Estimated by a model fitted to DFT

At the surrogate r2SCAN+rVV10 level, cubic RuAl (110) on hexagonal SrAgP (10-14) (remark: this method failed a lab check: work of separation) shows an ideal work of separation of 2.17 J m-2.

At the surrogate r2SCAN+rVV10 level, cubic Rb2PtCl6 (110) on tetragonal RuIn3 (101) shows an ideal work of separation of 1.1 J m-2.

At the surrogate r2SCAN+rVV10 level, anti-ThCr2Si2-type Gd2BiO2 (101) on hexagonal MnAs (10-10) shows an ideal work of separation of 1.22 J m-2.

According to surrogate r2SCAN+rVV10, hexagonal Ho (0001) on cubic Laves phase ZrW2 (110) has an ideal work of separation of 3.84 J m-2.

At the surrogate r2SCAN+rVV10 level, tetragonal CoPt (001) on fcc Co (110) shows an ideal work of separation of 4.29 J m-2.

At the surrogate r2SCAN+rVV10 level, tetragonal Ta2Ni (110) on cubic LaS (100) shows an ideal work of separation of 2.74 J m-2.

According to surrogate r2SCAN+rVV10, P-3m1 Sb2Te(0001) on F-43m GaP(100) (remark: this method failed a lab check: work of separation) has an ideal work of separation of 0.44 J m-2.

According to surrogate r2SCAN+rVV10, cubic ScPd3 (100) on SiO2 (001) [P41212] (remark: this method failed a lab check: work of separation) has an ideal work of separation of 2.32 J m-2.

At the surrogate r2SCAN+rVV10 level, hexagonal CrSb (10-10) on tetragonal CoPt (001) shows an ideal work of separation of 4.04 J m-2.

At the surrogate r2SCAN+rVV10 level, Fm-3m Al(111) on P63/mmc Ho(10-11) shows an ideal work of separation of 2.5 J m-2.

At the surrogate r2SCAN+rVV10 level, α-W (111) on β-Ba2TiO4 (001) (remark: this method failed a lab check: work of separation) shows an ideal work of separation of 1.34 J m-2.

According to surrogate r2SCAN+rVV10, β-Ta2N (0001) on fcc Pd (110) has an ideal work of separation of 5.5 J m-2.

According to surrogate r2SCAN+rVV10, fcc Cu (110) on CsCl-type PrCd (111) has an ideal work of separation of 2.58 J m-2.

According to surrogate r2SCAN+rVV10, I4/m Ga2Te5(101) on Fd-3m Si(110) has an ideal work of separation of 1.49 J m-2.

According to surrogate r2SCAN+rVV10, hexagonal Re (10-10) on fcc Pt (100) has an ideal work of separation of 5.7 J m-2.

According to surrogate r2SCAN+rVV10, the interface between CuPd (110) and Ta-terminated Ta2N (10−11) (ε-Fe2N type) (remark: this method has passed no lab check, and failed one on pairs that react) has an ideal work of separation of 4.47 J m-2.

At the surrogate r2SCAN+rVV10 level, cubic CoAl (110) on hexagonal LiO (11-20) (remark: this method failed a lab check: work of separation) shows an ideal work of separation of 3.5 J m-2.

At the surrogate r2SCAN+rVV10 level, trigonal V6C5 (0001) on cubic TiRu (110) shows an ideal work of separation of 5.28 J m-2.

At the surrogate r2SCAN+rVV10 level, cubic LaRh2 (100) on cubic YB12 (100) shows an ideal work of separation of 3.6 J m-2.

According to surrogate r2SCAN+rVV10, orthorhombic CrB (010) on hexagonal AuSn (10-11) has an ideal work of separation of 3.01 J m-2.

At the surrogate r2SCAN+rVV10 level, tetragonal Hf2Ge (112) on rhombohedral MgB9N (0001) (remark: this method failed a lab check: work of separation) shows an ideal work of separation of 3.93 J m-2.

At the surrogate r2SCAN+rVV10 level, cubic ScPt3 (100) on hexagonal Tm (10-10) shows an ideal work of separation of 4.68 J m-2.

At the surrogate r2SCAN+rVV10 level, hexagonal WSe2 (0001) on tetragonal BaHI (001) shows an ideal work of separation of 0.19 J m-2.

At the surrogate r2SCAN+rVV10 level, Pnna GeAsSe(001) on R-3m B(01-12) shows an ideal work of separation of 2.24 J m-2.

According to surrogate r2SCAN+rVV10, cubic Fe (110) on cubic LaRu2 (110) has an ideal work of separation of 3.88 J m-2.

According to surrogate r2SCAN+rVV10, tetragonal TmOI (001) on orthorhombic BaTiO3 (010) has an ideal work of separation of 0.3 J m-2.

At the surrogate r2SCAN+rVV10 level, fcc Co (111) on C40 TaGe2 (10-10) shows an ideal work of separation of 3.43 J m-2.

According to surrogate r2SCAN+rVV10, the interface between AgMg (110) and NbSi2 (0001) (C40 type) (remark: this method has passed no lab check, and failed one on pairs that react) has an ideal work of separation of 2.29 J m-2.

According to surrogate r2SCAN+rVV10, marcasite-type OsSb2 (010) on hexagonal AlN (10-10) has an ideal work of separation of 1.27 J m-2.

According to surrogate r2SCAN+rVV10, hexagonal LiO (10-10) on monoclinic Ba2Bi2O5 (100) has an ideal work of separation of 0.65 J m-2.

According to surrogate r2SCAN+rVV10, tetragonal HfH2 (101) on tetragonal Ni2B (110) has an ideal work of separation of 3.46 J m-2.

At the surrogate r2SCAN+rVV10 level, CoAl(110) on CaO(110) (rock salt structure) (remark: this method failed a lab check: a work of adhesion's change between two substrates) shows an ideal work of separation of 1.52 J m-2.